Machine-learning estimates, not calculations

crystal & space group & case & method & remark & result \\
\hline
monoclinic HfO2 & P21/c & Cu_Hf substitutional defect paired with Be at an interstitial site at nearest-neighbour distance & ML-predicted HSE06 & - & binding energy with pair and constituents neutral 7.95 eV \\
diamond (C) & - & Sc occupying one C site paired with a single Te atom replacing C at nearest-neighbour distance & ML-HSE06 & - & binding energy (positive if they attract) (Sc_C(-1) + Te_C(+1) → Sc_C–Te_C(0)) 2.29 eV \\
3C-SiC & - & Mo_Si bound to a nearest-neighbour Si vacancy in charge state +3 & ML-estimated HSE06 & - & migration barrier 6.02 eV \\
crystalline InGaZnO4, with Ga and Zn ordered in rows & - & Li on the Zn site beside substitutional Al on the In sublattice & ML-HSE06 & - & pair binding energy (Al_In(0) + Li_Zn(-1) → Al_In–Li_Zn(-1)) 0.03 eV \\
wurtzite ZnO & - & interstitial Zn next to interstitial Zn & surrogate HSE06 & - & binding energy of the neutral pair -0.53 eV \\
TiO2 & I41/amd & mobile interstitial Co carrying total charge +2, anatase & ML-predicted r2SCAN & - & long-range migration barrier 0.82 eV \\
zinc-blende SiGe & F-43m & Bi_Ge-Cu_i pair, an ordered alloy & surrogate HSE06 & shallow levels aren't counted & charge transition level (+2/0) below the conduction band minimum 0.51 eV \\
diamond-cubic Ge & Fd-3m & nearest-neighbour configuration of a single As atom replacing Ge and Te occupying one Ge site & ML-HSE06 & shallow levels aren't counted & transition level above valence band (+2/+1) 0.21 eV \\
Rh & Fm-3m & interstitially diffusing He, fcc & ML-r2SCAN & - & migration barrier 0.3 eV \\
Y2O3 & Ia-3 & Mn_i in the +1 charge state, bixbyite & surrogate r2SCAN & - & migration barrier 0.78 eV \\
zinc-blende ZnSe & - & single Fe interstitial with interstitial Ni as its nearest neighbour & ML-HSE06 & shallow levels aren't counted & +1/0 thermodynamic level (from VBM) 1.64 eV \\
wurtzite GaN & - & Al-on-Ga substitution immediately neighbouring an interstitial Cu atom & estimated HSE06 & - & fixed-charge binding energy for Al_Ga(0) + Cu_i(+2) → Al_Ga–Cu_i(+2) 0.02 eV \\
α-quartz SiO2 & - & O_i defect and interstitial F on neighbouring sites & ML-estimated HSE06 & - & binding energy of the neutral pair 1.91 eV \\
bixbyite In2O3 & - & nearest-neighbor pair of S substituting for O and Ge on the In site & ML-estimated HSE06 & - & energy released by the reaction Ge_In(+1) + S_O(0) → Ge_In–S_O(+1) 0.36 eV \\
silicon & - & Li_i defect in the first coordination shell of Cr at an interstitial site & estimated HSE06 & - & binding energy for Cr_i(+1) + Li_i(+1) → Cr_i–Li_i(+2) -0.17 eV \\
α-Al2O3 & - & 1NN complex of an extra C atom between lattice sites with substitutional Zn on the Al site & estimated HSE06 & shallow levels aren't counted & location of ε(0/-1) above the valence band edge 4.44 eV \\
rhombohedral LaAlO3 & - & P on Al's site next to Ta on Al's site & estimated HSE06 & - & fixed-charge binding energy for P_Al(+2) + Ta_Al(+2) → P_Al–Ta_Al(+4) -0.32 eV \\
wurtzite AlN & - & nearest-neighbor pair of substitutional I on the N sublattice and Be replacing an Al atom & ML-HSE06 & - & binding energy (positive if they attract) (Fermi level at the valence band's top) 1.48 eV \\
cubic GaSb & - & nearest-neighbour configuration of Mo substituting for Ga and Cd occupying one Ga site & ML-estimated HSE06 & - & fixed-charge binding energy for Cd_Ga(-1) + Mo_Ga(0) → Cd_Ga–Mo_Ga(-1) 0.04 eV \\
garnet Y3Al5O12 & - & mobile interstitial In carrying total charge +1 & ML-predicted r2SCAN & - & migration barrier 0.73 eV \\
beta-Ga2O3 & - & As on Ga's site next to interstitial H & ML-estimated HSE06 & shallow levels aren't counted & +3/+1 thermodynamic level (from VBM) 2.36 eV \\
fluorite CaF2 & - & nearest-neighbour configuration of a single Sc atom replacing Ca and one Ag atom in place of a host Ca atom & ML-predicted HSE06 & - & fixed-charge binding energy for Ag_Ca(-1) + Sc_Ca(-1) → Ag_Ca–Sc_Ca(-2) 0.11 eV \\
Si2N2O & Cmc21 & Zn interstitial, q = +1, orthorhombic & estimated r2SCAN & - & energy barrier for diffusion (excluding formation) 0.46 eV \\
quartz-type GeO2 & - & complex of Al in place of one Ge atom and Mg in place of one Ge atom & estimated HSE06 & shallow levels aren't counted & (+1/0) level measured from the valence band maximum 1.07 eV \\
monoclinic ZrO2 & - & La_Zr-Li_Zr pair & ML-predicted HSE06 & shallow levels aren't counted & E(-2/-4) − E_VBM 2.2 eV \\
CuAu-I ordered InGaAs2 & P-4m2 & Ca_In substitution beside calcium on the indium site, an ordered alloy & estimated HSE06 & shallow levels aren't counted & -1/-2 level below the conduction band minimum 0.41 eV \\